Values estimated by a neural network for materials that may not exist (not first-principles results).

Y2Ru2O7 pyrochlore
functional: ML-PBEsol+U
remark: without LO-TO splitting
highest-frequency Γ mode without LO–TO splitting: 698 1/cm

tetragonal LiAlTe2 [I-42d, no. 122]
functional: ML-r2SCAN+rVV10
remark: without LO-TO splitting
highest-frequency Γ mode without LO–TO splitting: 361 1/cm